Compound	Symmetry	Functional	Static permittivity
Mg₂Ga₄O₂S₅Cl₂	P3m1, no. 156	ML-HSE06 hybrid DFT	8.2
La₂SrGeO₆	R-3, no. 148	ML-r2SCAN meta-GGA	28.2
AgGaP2S6	C2	ML-r2SCAN and r2SCAN+rVV10	12.2
BaLa₇ZnP₂₁	P2₁/c, no. 14	ML-r2SCAN and r2SCAN+rVV10	19.3
NpCl₄	C2/m, no. 12	ML-r2SCAN and r2SCAN+rVV10	7.4
Rb₄Pu₂MoP₄O₁₉	P2₁/c, no. 14	ML-r2SCAN and HSE06	8.5
Si₂SnS₃O₆	C2/c, no. 15	ML-r2SCAN meta-GGA	9.4
Pt₂SnO₆	P-31m, no. 162	ML-r2SCAN meta-GGA	12.8